LuAl₂ [Imma, No. 74], (0 0 1) surface / ML-r²SCAN / E_vac − EF 3.3 eV
ZrN [Fm3̄m, No. 225] / ML-r²SCAN / average linear thermal expansivity at T = 300 K 7 10⁻⁶/K
film of Cu₂ZnSnS₄(001) [I4̄] on CaO(100) [Fm3̄m] / ML-r²SCAN+rVV10 (remark: this method failed a lab check) / work of separation (WoS) 0.9 J m-2
TiAl₆Ni₃Ag₃Ir₁₁W₆ [P4̄m2, No. 115] / ML-r²SCAN / plasma frequency ωp 3.0 eV
Ca₂LaIrC₄ [C2/m, No. 12] / ML-r²SCAN / shear modulus of elasticity 32 GPa
CaMg₂Sb₂ [P3̄m1, No. 164], Li_Mg / ML-HSE06 (remark: further charges may be stable) / acceptor level (0/1-) above Ev 0.0 eV
IO₂ in bilayer form / ML-r²SCAN+rVV10 (remark: this method failed a lab check) / reversible work of separation per unit interface area 0.58 J m-2
amorphous Si56Sc33Ta11 oxynitride with 39% N / ML-r²SCAN (remark: a learned potential made the glass) / predicted band gap (tail states included) 2.9 eV
lithiotantite (LiTa₃O₈), Ru_Ta / an ML model of the study of a defect (r²SCAN, against HSE06's band edges) (remark: further charges may be stable) / defect formation energy (DFE) with EF at the center of the band gap, under defect-favoring growth conditions 0.9 eV
CuInHfSe₂S [Cmcm, No. 63] / ML-r²SCAN / mh* 0.5 m0
amorphous Ta57Si29Cr14 oxide / ML-r²SCAN with HSE06's shift (remark: a learned potential made the glass; this method failed a lab check) / predicted Tauc-plot optical bandgap 4.6 eV
Sr₂IrSe₃O [I4/mmm, No. 139], (1 0 1) surface / ML-r²SCAN / E_vac − EF 4.4 eV
Cu₃Se₂ contact on AlGaN₂(0001) / ML-r²SCAN with HSE06 band edges (remark: this method failed a lab check) / n-type barrier height 1.3 eV
Si0.09375Ge0.90625/Si0.71875Ge0.15625Sn0.125 on Si0.75Ge0.25(110) / ML-HSE06 + SOC (remark: this method failed a lab check) / CBO (second layer − the first layer) -0.3 eV
Ga₈CoRuRh₄ [Cm, No. 8] / ML-r²SCAN / K0 166 GPa
BaZrN₂ [P4/nmm, No. 129], O_N / ML-HSE06 (remark: further charges may be stable) / donor level (1+/0) above Ev 2.1 eV